Formula  Space group  Functional  Electron effective mass m* [m_e]
C14H6Co2K2O18  P-1  ML-r2SCAN+rVV10  8.3
C7H4AgFO3  P42/nnm  ML-r2SCAN+rVV10  3.6
C6H6BrClKNO3S  P21/c  ML-r2SCAN+rVV10  5.7
C7H14Cl2N6OS2  P-1  ML-r2SCAN+rVV10  5.9
Mn2VCl6  C2/m  ML-r2SCAN+U+rVV10  2.57
YBrCl2  P-1  ML-r2SCAN+rVV10  1.85
KCsBeBr4  P21/m  ML-r2SCAN+rVV10  0.36
C8H11F2NPdSe  P-1  ML-r2SCAN+rVV10  6.1